Estimates, from a fitted model

# ML-estimated volume per atom V₀ [Å³]; ML-estimated highest phonon frequency [cm^-1]; ML-estimated compression modulus [GPa]; ML-estimated shear modulus [GPa]; ML-estimated formation enthalpy [eV/atom]
AlBr [I41/amd] 26.5 283 21.0 12.9 -0.87
Cl1 F2 H6 N1 O1 Zn1 10.31 3015 24.8 11.8 -1.24
Ba2SiS2O2 21.2 862 51 25.3 -2.70
Nd10Te14S [I41/acd] 31.3 194 57 27.7 -1.71
Ba0.2Sr1.8ZnWO6 12.68 846 140 56 -2.72
C4 Cl8 Hg9 Nd2 23.7 851 32.8 11.4 -0.65
Br14 In6 Sn1 33.5 229 14.6 6.3 -0.91
RbI0.5Br0.5 44.9 90.0 12.6 5.7 -1.86
K3 Li1 O6 Rb2 Te1 17.88 701 39.8 17.7 -1.75
Br1 Cs5 S5 38.5 413 14.7 6.4 -1.31
Ba1 F2 H8 O4 9.83 3471 25.7 12.9 -1.64
As2 Ga1 O7 Rb1 14.26 1017 62 35.2 -1.78
Ge2.25Si0.75Rh 16.40 343 127 49.4 -0.24
As2 Cs1 F1 O7 Si1 [P21, #4] 15.12 1074 42.6 29.8 -2.13
CuF 13.38 282 62 14.3 -1.20
P0.96As0.04N 13.89 1057 59 50.1 -0.07
Ba2 Br2 O2 Pd1 22.9 426 52 24.6 -2.21
C2 Cd2 Nb1 Rh5 13.60 615 210 75 -0.27
Fe3 K3 O16 P4 13.40 1162 63 37.7 -2.35
Sb2 Sn3 Te6 31.9 151 34.1 17.6 -0.24
Ag1 N1 Sc3 17.03 475 119 76 -1.09
K2SSeO6 16.12 1152 21.8 11.9 -1.70
H6 N9 Se3 W1 13.27 2912 12.9 6.8 0.19
Br2 Hf1 24.9 230 34.1 20.7 -1.41
Ca4 Gd6 O13 14.71 638 115 60 -3.59
Ga3 Ge5 Tb2 20.1 244 75 37.4 -0.49
K1 Mo1 S5 24.9 552 16.4 8.5 -0.69
NaH6B3N 9.41 2960 16.8 9.9 -0.36
MoH7C3ICl6O2 16.96 2939 10.0 5.7 -0.64
Li2Cu2TeO6 10.49 740 90 47.9 -1.45
Gd2 H5 O10 P3 11.42 2121 57 28.0 -2.32
Ca1 Ge2 Hf1 O7 13.04 925 130 51 -2.78